# ML estimates (not calculations)

Calculations on a pair of Ta_Rh and Rh_Ta antisite defects in Rh<sub>2</sub>Ta<sub>3</sub> [P-3m1, No. 164] (charge: 0) with ML-r²SCAN yield an energy to exchange two nearby atoms of 1.0 eV.
With ML-r²SCAN, we obtain for a pair of Hf_H and H_Hf antisite defects in HHfN<sub>2</sub>Zr<sub>2</sub> [I4/mmm, No. 139] (charge: 0) an energy to exchange two nearby atoms of 4.6 eV.
Calculations on a pair of Pt_Zr and Zr_Pt antisite defects in PtZr<sub>3</sub> [Pm-3n, No. 223] (charge: 0) with ML-r²SCAN yield an energy to exchange two nearby atoms of 1.6 eV.
Calculations on Th and Ag on each other's sites in Th2AgZn3 [Pmm2] (charge: 0) with ML-r²SCAN yield an energy to exchange two nearby atoms of 1.7 eV.
Calculations on a pair of Hf_Zn and Zn_Hf antisite defects in HfO<sub>3</sub>Zn [R3c, No. 161] (charge: 0) with ML-r²SCAN yield an energy to exchange two nearby atoms of 0.5 eV.
Calculations on a pair of Ni_As and As_Ni antisite defects in AsNi<sub>3</sub> [I-4, No. 82] (charge: 0) with ML-r²SCAN yield an energy to exchange two nearby atoms of 2.0 eV.
With ML-r²SCAN, we obtain for a pair of Al_Si and Si_Al antisite defects in Al<sub>4</sub>C<sub>4</sub>Si [P6<sub>3</sub>cm, No. 185] (charge: 0) an energy to exchange two nearby atoms of -0.6 eV.
With ML-r²SCAN+rVV10, we obtain for N and O on each other's sites in C10H12S2LaN4O2 [P-1] (charge: 0) an energy to exchange two nearby atoms of 2.0 eV.
Calculations on a pair of Al_Cr and Cr_Al antisite defects in Al<sub>20</sub>Cr<sub>2</sub>Pd [Fd-3m, No. 227] (charge: 0) with ML-r²SCAN yield an energy to exchange two nearby atoms of 1.5 eV.
Calculations on P and Si on each other's sites in Co6Si9TeP2 [I4/mmm] (charge: 0) with ML-r²SCAN yield an energy to exchange two nearby atoms of 0.2 eV.
Calculations on a pair of La_Zn and Zn_La antisite defects in La<sub>6</sub>SbZn<sub>23</sub> [Fm-3m, No. 225] (charge: 0) with ML-r²SCAN yield an energy to exchange two nearby atoms of 2.9 eV.
Calculations on As and Si on each other's sites in SiAs4S8 [F-43m] (charge: 0) with ML-r²SCAN+rVV10 yield an energy to exchange two nearby atoms of 1.1 eV.
Calculations on a pair of In_Mg and Mg_In antisite defects in CoIn<sub>8</sub>Mg<sub>2</sub> [P4/mmm, No. 123] (charge: 0) with ML-r²SCAN yield an energy to exchange two nearby atoms of 0.3 eV.
With ML-r²SCAN+rVV10, we obtain for Rb and Ge on each other's sites in Rb2FeGeO4 [I-4] (charge: 0) an energy to exchange two nearby atoms of 4.9 eV.
With ML-r²SCAN, we obtain for a pair of Sc_W and W_Sc antisite defects in ScW<sub>7</sub> [Im-3m, No. 229] (charge: 0) an energy to exchange two nearby atoms of 0.9 eV.
Calculations on Sr and Ru on each other's sites in SrZrRuO6 [P-31c] (charge: 0) with ML-r²SCAN yield an energy to exchange two nearby atoms of 3.5 eV.
Calculations on a pair of Bi_Sr and Sr_Bi antisite defects in Bi<sub>2</sub>O<sub>2</sub>S<sub>3</sub>Sr<sub>2</sub> [C2/m, No. 12] (charge: 0) with ML-r²SCAN yield an energy to exchange two nearby atoms of 0.6 eV.
Calculations on Be and In on each other's sites in Be3In [Pmmn] (charge: 0) with ML-r²SCAN yield an energy to exchange two nearby atoms of 0.7 eV.
With ML-r²SCAN+rVV10, we obtain for a pair of Bi_Rb and Rb_Bi antisite defects in Bi<sub>2</sub>KRbSr<sub>2</sub> [P4mm, No. 99] (charge: 0) an energy to exchange two nearby atoms of 3.3 eV.
Calculations on a pair of Ta_Mo and Mo_Ta antisite defects in Mo<sub>2</sub>Ta [Fd-3m, No. 227] (charge: 0) with ML-r²SCAN yield an energy to exchange two nearby atoms of 0.4 eV.
With ML-r²SCAN+rVV10, we obtain for a pair of Bi_Fe and Fe_Bi antisite defects in Bi<sub>4</sub>FeNi<sub>2</sub> [Cmcm, No. 63] (charge: 0) an energy to exchange two nearby atoms of 1.8 eV.
Calculations on a pair of B_Hf and Hf_B antisite defects in B<sub>7</sub>Hf<sub>3</sub>NbTi [Fm-3m, No. 225] (charge: 0) with ML-r²SCAN yield an energy to exchange two nearby atoms of 10.8 eV.
Calculations on a pair of Ta_Sr and Sr_Ta antisite defects in O<sub>6</sub>SrTa<sub>2</sub> [Pbcn, No. 60] (charge: 0) with ML-r²SCAN yield an energy to exchange two nearby atoms of 4.5 eV.
Calculations on a pair of Al_Zr and Zr_Al antisite defects in Al<sub>2</sub>O<sub>11</sub>Zr<sub>4</sub> [P-1, No. 2] (charge: 0) with ML-r²SCAN+rVV10 yield an energy to exchange two nearby atoms of 1.6 eV.
Calculations on a pair of P_Sn and Sn_P antisite defects in PSn [I4mm, No. 107] (charge: 0) with ML-r²SCAN yield an energy to exchange two nearby atoms of 1.1 eV.
With ML-r²SCAN, we obtain for a pair of Sb_Os and Os_Sb antisite defects in Os<sub>4</sub>SbZr<sub>5</sub> [P4/mmm, No. 123] (charge: 0) an energy to exchange two nearby atoms of 1.9 eV.
With ML-r²SCAN, we obtain for Pt and La on each other's sites in LaFe2Pt4 [P4/mmm] (charge: 0) an energy to exchange two nearby atoms of 3.2 eV.
Calculations on a pair of Sb_Ru and Ru_Sb antisite defects in BiRu<sub>2</sub>Sb<sub>2</sub> [I4/mmm, No. 139] (charge: 0) with ML-r²SCAN yield an energy to exchange two nearby atoms of 3.3 eV.
Calculations on the V–Ag exchange defect in AgSiV [Pnma, No. 62] (charge: 0) with ML-r²SCAN yield an energy to exchange two nearby atoms of 1.4 eV.
With ML-r²SCAN, we obtain for a pair of Al_Te and Te_Al antisite defects in Al<sub>2</sub>Sc<sub>5</sub>Te<sub>2</sub> [Cmce, No. 64] (charge: 0) an energy to exchange two nearby atoms of 1.1 eV.
Calculations on a pair of Zr_Ge and Ge_Zr antisite defects in Ge<sub>3</sub>ZnZr<sub>5</sub> [P6<sub>3</sub>/mcm, No. 193] (charge: 0) with ML-r²SCAN yield an energy to exchange two nearby atoms of 3.2 eV.
With ML-r²SCAN, we obtain for a pair of C_Nb and Nb_C antisite defects in CGaNb<sub>3</sub> [Pm-3m, No. 221] (charge: 0) an energy to exchange two nearby atoms of 8.4 eV.